| Formula | Symmetry | Case | Functional | Remark | Valence band maximum below the vacuum level [eV] |
|---|---|---|---|---|---|
| Ca2PtSn2O8(100) | No. 12 | - | ML-r²SCAN | - | 3.70 |
| HfGe2N4(0001) | No. 166 | - | ML-r²SCAN | - | 6.69 |
| Ba2Zr5N8(10-1) | No. 12 | - | ML-r²SCAN | - | 3.21 |
| CdAs2 | C2221 | (301) surface | ML-r2SCAN+rVV10 | - | 4.78 |
| Rb3PaSn2Te6(111) | No. 12 | - | ML-r2SCAN+rVV10 | - | 3.95 |
| K2SiTeO6(0001) | No. 146 | - | ML-r2SCAN+rVV10 | - | 3.80 |
| YMnInSe3(112) | No. 11 | - | ML-r²SCAN | - | 4.90 |
| NiPdO3 | P21/c | (001) surface | ML-r²SCAN | - | 6.01 |
| InAl3S4 | Cmmm | (120) surface | ML-r2SCAN+rVV10 | - | 5.40 |
| Nd2AlMoO6(001) | No. 14 | - | ML-r²SCAN | 4f levels left out | 3.31 |
| C4H6O3S2(010) | No. 14 | - | ML-r²SCAN | - | 5.53 |
| Pb3Se2S(011) | No. 71 | - | ML-r2SCAN+rVV10 | - | 4.66 |
| RbCuSbO4(230) | No. 26 | - | ML-r2SCAN+U | - | 4.83 |
| ZnGe2O4(100) | No. 227 | - | ML-r²SCAN | - | 5.47 |
| Y2BeAl2S7(100) | No. 5 | - | ML-r²SCAN | - | 6.21 |
| TlLaCr2O8 | P4/nnc | (110) surface | ML-r2SCAN+rVV10 | - | 7.33 |